Estimates for ideal, clean interfaces

formula  theory  separation work [J/m^2]
Cu₃NbSe₄ (100) [P-43m]/La₂Sn₂O₇ (100) [Fd-3m]  ML-r²SCAN+rVV10  1.18
CaSnO₃ (001) [Pnma]/Li₂S (110) [Fm-3m]  ML-r²SCAN+rVV10  1.35
ZnIn₂Se₄ (100) [I-4]/MgO (100) [Fm-3m]  ML-r²SCAN+rVV10  0.19
P42/mnm RuO2(101) on P6/mmm LaZn5(0001)  ML-r²SCAN+rVV10  2.78